formula  space group  theory  result
junction between GaAs and AlGaAs (Al fraction 0.5625), (110) orientation, at the in-plane lattice constant of Ge  -  ML-HSE06 + SOC  estimated first layer's gap 1.31 eV
SrCu4TiO17P4  P42_12  ML-DFT (r2SCAN)  mean sound speed 3.63 km/s